ML estimates for real and hypothetical materials

ML-r2SCAN+rVV10 predicts that amorphous N72Mg25B3 oxynitride with 45% N (remark: a learned potential made the glass) has a density of 3.16 g/cm³.

ML-r2SCAN+rVV10 gives amorphous Si54Ge25Fe21 oxynitride with 60% N (remark: a learned potential made the glass) a density of 3.72 g/cm³.

ML-r2SCAN+rVV10 predicts that glassy Ge-S-Se (29 at.% S and 29 at.% Se, balance Ge) (remark: a learned potential made the glass) has a density of 3.94 g/cm³.

ML-r2SCAN+rVV10 predicts that glassy tantalum titanium niobium zirconium oxide (Ti/(Ta+Ti+Nb+Zr) = 0.27, Nb/(Ta+Ti+Nb+Zr) = 0.22, Zr/(Ta+Ti+Nb+Zr) = 0.09) (remark: a learned potential made the glass) has a density of 5.85 g/cm³.

ML-r2SCAN+rVV10 predicts that glassy aluminum bismuth germanium oxide (Bi/(Al+Bi+Ge) = 0.46, Ge/(Al+Bi+Ge) = 0.07) (remark: a learned potential made the glass) has a density of 6.31 g/cm³.

ML-r2SCAN+rVV10 predicts that glassy Te-Sb-Ga (29 at.% Sb and 11 at.% Ga, balance Te) (remark: a learned potential made the glass) has a density of 5.69 g/cm³.

ML-r2SCAN+rVV10 predicts that glassy AlBZrON (33 at.% Al, 11.8 at.% B, 2.4 at.% Zr, 14.8 at.% O and 38.1 at.% N) (remark: a learned potential made the glass) has a density of 3.10 g/cm³.

ML-r2SCAN+rVV10 gives glassy zinc zirconium oxide (Zr/(Zn+Zr) = 0.45) (remark: a learned potential made the glass) a density of 5.54 g/cm³.

ML-r2SCAN+rVV10 predicts that amorphous As8Sb12Se80 (remark: a learned potential made the glass) has a density of 4.58 g/cm³.

ML-r2SCAN+rVV10 predicts that amorphous In29Ge29Zn23Sn19 oxide (remark: a learned potential made the glass) has a density of 5.87 g/cm³.

ML-r2SCAN+rVV10 predicts that amorphous Ge18N82 (remark: a learned potential made the glass) has a density of 3.43 g/cm³.

ML-r2SCAN+rVV10 predicts that amorphous In6Se66S28 (remark: a learned potential made the glass) has a density of 3.81 g/cm³.

ML-r2SCAN+rVV10 predicts that glassy bismuth germanium zirconium tungsten oxide (Ge/(Bi+Ge+Zr+W) = 0.38, Zr/(Bi+Ge+Zr+W) = 0.14, W/(Bi+Ge+Zr+W) = 0.1) (remark: a learned potential made the glass) has a density of 6.34 g/cm³.

ML-r2SCAN predicts that amorphous Fe48Zr19Ni30Al3 (remark: a learned potential made the glass) has a density of 7.65 g/cm³.

ML-r2SCAN+rVV10 predicts that glassy tantalum indium oxide (In/(Ta+In) = 0.31) (remark: a learned potential made the glass) has a density of 7.57 g/cm³.

ML-r2SCAN gives amorphous Pt55B35Nb10 (remark: a learned potential made the glass) a density of 14.20 g/cm³.

ML-r2SCAN+rVV10 gives glassy lanthanum gallium oxide (La0.53Ga0.47O1.5) (remark: a learned potential made the glass) a density of 5.78 g/cm³.

ML-r2SCAN+rVV10 gives glassy AlSiBON (27.9 at.% Al, 12.1 at.% Si, 6.5 at.% B, 9.1 at.% O and 44.4 at.% N) (remark: a learned potential made the glass) a density of 3.01 g/cm³.

ML-r2SCAN+rVV10 predicts that glassy Hf-Te-O (cation ratio Hf:Te = 93:7) (remark: a learned potential made the glass) has a density of 9.18 g/cm³.

ML-r2SCAN+rVV10 gives amorphous Al48Ta41Au11 oxynitride with 19% N (remark: a learned potential made the glass) a density of 6.54 g/cm³.

ML-r2SCAN+rVV10 gives amorphous Sn89Si11 oxide (remark: a learned potential made the glass) a density of 6.10 g/cm³.

ML-r2SCAN+rVV10 predicts that glassy Ga-Al-O (cation ratio Ga:Al = 77:23) (remark: a learned potential made the glass) has a density of 4.80 g/cm³.

ML-r2SCAN+rVV10 gives glassy Se-B-Si-As (21 at.% B, 13 at.% Si and 3 at.% As, balance Se) (remark: a learned potential made the glass) a density of 3.48 g/cm³.

ML-r2SCAN+rVV10 predicts that glassy LaSiHfON (39.1 at.% La, 3.1 at.% Si, 2.2 at.% Hf, 28.4 at.% O and 27.3 at.% N) (remark: a learned potential made the glass) has a density of 6.19 g/cm³.